These calculated values have been blurred a little, so none is exact

m-hafnium dioxide, Y_Hf–Y_Hf center by approximate hybrid DFT (HSE06) → (−/2−) double acceptor level above the valence band 0.99 eV
elemental silicon (Si), Zn_Si–Cr_i center by approximate hybrid DFT (HSE06) → (0/−) acceptor level above the valence band 0.63 eV
α-Al2O3 (R-3c), Si on Al's site next to Si on Al's site by approximate hybrid DFT (HSE06) → (2+/2−) transition level above the valence band 5.98 eV
wurtzite GaN (P63mc), C on Ga's site next to Sn on Ga's site by approximate hybrid DFT (HSE06) → (2+/0) transition level above the valence band 2.2 eV
hexagonal lanthanum(III) oxide, F_O–Y_La center by approximate hybrid DFT (HSE06) → (+/−) transition level above the valence band 4.81 eV
h-boron nitride (P63/mmc, #194), Be_B–Mg_B center by approximate hybrid DFT (HSE06) (remark: Be_B–Mg_B(0) has rearranged away from the named sites; Be_B–Mg_B(-1) has rearranged away from the named sites) → (0/−) acceptor level above the valence band 1.93 eV
germanium (Ge), B_Ge–H_i center by approximate hybrid DFT (HSE06) (remark: at or just beyond a band edge in HSE06) → (0/2−) transition level above the valence band 1.27 eV
zinc-blende GaP (F-43m), vacancy of Ga next to interstitial H by approximate hybrid DFT (HSE06) → (−/2−) double acceptor level above the valence band 1.09 eV
monoclinic zirconium oxide (P21/c, #14), V_Zr by approximate hybrid DFT (HSE06) (remark: the host may rearrange around v_Zr(0); the host may rearrange around v_Zr(-1); v_Zr can rearrange into a lower defect) → (0/−) acceptor level above the valence band 2.31 eV
4H-carborundum (P63mc, #186), F_C–Ga_Si center by approximate hybrid DFT (HSE06) → (2+/0) transition level above the valence band 1.81 eV
tetragonal strontium titanium oxide, Mg_Ti–V_Sr center by approximate hybrid DFT (HSE06) (remark: sensitive to the host's soft mode; the perfect host can distort, which the reference lacks; the host may rearrange around Mg_Ti–v_Sr(0); Mg_Ti–v_Sr(-4) may not be converged) → (0/4−) transition level above the valence band 0.9 eV
beta-trisilicon tetranitride, V_N–H_i center by approximate hybrid DFT (HSE06) (remark: the host may rearrange around v_N–H_i(0)) → (0/2−) transition level above the valence band 4.44 eV
rutile germanium oxide, Sb_Ge–V_Ge center by approximate hybrid DFT (HSE06) (remark: the host may rearrange around Sb_Ge–v_Ge(+1); the host may rearrange around Sb_Ge–v_Ge(0)) → (+/0) donor level above the valence band 1.06 eV
bixbyite In2O3 (Ia-3), Mo on In's site next to Sn on In's site by approximate hybrid DFT (HSE06) (remark: at or just beyond a band edge in HSE06) → (2+/+) double donor level above the valence band 2.53 eV
magnesia (MgO), B_Mg–Li_Mg center by approximate hybrid DFT (HSE06) → (+/0) donor level above the valence band -0.07 eV
HfZrO4 (Pc), Hf vacancy, an ordered alloy by approximate hybrid DFT (HSE06) (remark: the host may rearrange around v_Hf(-1); v_Hf can rearrange into a lower defect) → (−/2−) double acceptor level above the valence band 1.75 eV